Estimates, from a fitted model

Columns: ML-estimated band gap [eV]; ML-estimated room-temperature thermal conductivity [W/(cm K)]; ML-estimated relative permittivity; ML-estimated Youngs modulus [GPa]; ML-estimated Hill shear modulus [gigapascals]
KIn5S8 is 2.19, 0.017, 15.3, 53, 20.2
Rb2Cd(GeSe3)2 is 2.17, 0.0061, 9.0, 27.0, 10.5
KTiAsS5 is 1.53, 0.012, 18.4, 34.1, 13.4
BaZr0.99Bi0.0001O3.0099 is 4.85, 0.075, 46.6, 247, 101
P6H6O2N2S is 3.59, 0.022, 5.8, 22.9, 9.3
Sc(LiSe)3 is 2.11, 0.022, 15.3, 68, 27.6
TlLaO2 is 2.85, 0.018, 31.4, 71, 27.1
Y0.04Sc0.96H6Br3N2 is 3.58, 0.014, 6.4, 20.9, 8.2
MgNd2S4 is 2.70, 0.017, 16.3, 78, 30.4
Ca2Ge(NBr)2 is 3.48, 0.029, 8.8, 67, 26.4
Ti6Tl5NiS27 is 1.19, 0.010, 25.1, 38.3, 15.2
P6_3 Ho3Mg0.5Si0.95Sn0.05S7 is 2.66, 0.010, 15.2, 88, 34.4
AlP(SO4)2 is 6.82, 0.032, 6.0, 61, 26.3
Ba3As3ClS10 is 2.45, 0.009, 10.1, 34.2, 13.3
Pb0.85Cd0.15Se is 0.46, 0.0072, 155, 62, 24.0
Cs2Pd0.8Zn0.2Br6 is 1.50, 0.0051, 6.9, 15.3, 6.0